Learned estimates of DFT results (not first-principles results).

Q: What does ML-r2SCAN+rVV10 give for Zr-terminated ZrB2(0001) with a Nb(110) overlayer (remark: this method failed a lab check)?
A: The interfacial work of adhesion (bounded above by 2γ of the metal) is 4.26 J/m^2.

Q: What does ML-r2SCAN+rVV10 give for ZrSi(210) with a Re(0001) overlayer (remark: this method failed a lab check)?
A: The interfacial work of adhesion (bounded above by 2γ of the metal) is 4.05 J/m^2.

Q: What does ML-r2SCAN+rVV10 give for MoN(10−11) with a NiAl(110) overlayer (remark: this method failed a lab check)?
A: The interfacial work of adhesion (bounded above by 2γ of the metal) is 3.05 J/m^2.

Task: estimate the ML-r2SCAN+rVV10 result for Li3PO4(110) with a Ni(001) overlayer (remark: this method failed a lab check).
Answer: interfacial work of adhesion (bounded above by 2γ of the metal) 0.69 J/m^2

Task: estimate the ML-r2SCAN+rVV10 result for ZnF2(110) with a Mg(0001) overlayer (remark: this method failed a lab check).
Answer: interfacial work of adhesion (bounded above by 2γ of the metal) 0.87 J/m^2

Q: What does ML-r2SCAN+rVV10 give for RuAl(110) on Ta2O5(111) (B-type pentoxide structure) (remark: this method failed a lab check)?
A: The interfacial work of adhesion (bounded above by 2γ of the metal) is 1.30 J/m^2.

Task: estimate the ML-r2SCAN+rVV10 result for VSi2(0001) with a Ta(110) overlayer (remark: this method failed a lab check).
Answer: interfacial work of adhesion (bounded above by 2γ of the metal) 4.97 J/m^2

Q: What does ML-r2SCAN+rVV10 give for Sr-terminated SrHfO3(010) with a La(001) overlayer (remark: this method failed a lab check)?
A: The interfacial work of adhesion (bounded above by 2γ of the metal) is 1.37 J/m^2.

Q: What does ML-r2SCAN+rVV10 give for S-terminated Ti2SC(0001) with a Hf(0001) overlayer (remark: this method failed a lab check)?
A: The interfacial work of adhesion (bounded above by 2γ of the metal) is 3.65 J/m^2.

Q: What does ML-r2SCAN+rVV10 give for β-gallia-structured Ga2O3(100) with a Nb(110) overlayer (remark: this method failed a lab check)?
A: The interfacial work of adhesion (bounded above by 2γ of the metal) is 1.81 J/m^2.

Q: What does ML-r2SCAN+rVV10 give for TiN(001) on NiGe(011) (MnP structure) (remark: this method failed a lab check)?
A: The interfacial work of adhesion (bounded above by 2γ of the metal) is 1.43 J/m^2.

Q: What does ML-r2SCAN+rVV10 give for ZrSi2(001) with a Cu(001) overlayer (remark: this method failed a lab check)?
A: The interfacial work of adhesion (bounded above by 2γ of the metal) is 2.92 J/m^2.

Task: estimate the ML-r2SCAN+rVV10 result for B-terminated YB2(0001) with a Pt(111) overlayer (remark: this method failed a lab check).
Answer: interfacial work of adhesion (bounded above by 2γ of the metal) 4.11 J/m^2

Task: estimate the ML-r2SCAN+rVV10 result for CuPd(110) on SnO2-ended BaSnO3(001) (cubic perovskite structure) (remark: this method failed a lab check).
Answer: interfacial work of adhesion (bounded above by 2γ of the metal) 1.75 J/m^2

Q: What does ML-r2SCAN+rVV10 give for Ni2B(101) with a Sb(0001) overlayer (remark: this method failed a lab check)?
A: The interfacial work of adhesion (bounded above by 2γ of the metal) is 0.61 J/m^2.

Task: estimate the ML-r2SCAN+rVV10 result for TaSi2(10−11) with a TiAl(101) overlayer (remark: this method failed a lab check).
Answer: interfacial work of adhesion (bounded above by 2γ of the metal) 3.47 J/m^2